## TlVCl5 (space group C2/c)
ML-HSE06 results
formation enthalpy: -1.2 eV/atom

## GdBiO3 (space group P63cm)
ML-r2SCAN+U results
formation enthalpy: -2.6 eV/atom

## Al₅IrSi₃O₁₅ (space group No. 11)
ML-HSE06 results
formation enthalpy: -2.8 eV/atom

## Li₄Sn₂SeS₂O₁₂ (space group No. 15)
ML-HSE06 results
formation enthalpy: -1.7 eV/atom

## Nb3Zn16CoPd12 (space group P4/mmm)
ML-r2SCAN results
formation enthalpy: -0.4 eV/atom

## lanthanum bismuth gallium oxide (LaBi₂GaO₆) (space group No. 1)
ML-r2SCAN results
formation enthalpy: -2.1 eV/atom

## Ir₂Ga intermetallic (space group No. 7)
ML-r2SCAN results
formation enthalpy: -0.3 eV/atom

## PtGeOCl₂ (space group No. 84)
ML-r2SCAN+rVV10 results
formation enthalpy: -0.9 eV/atom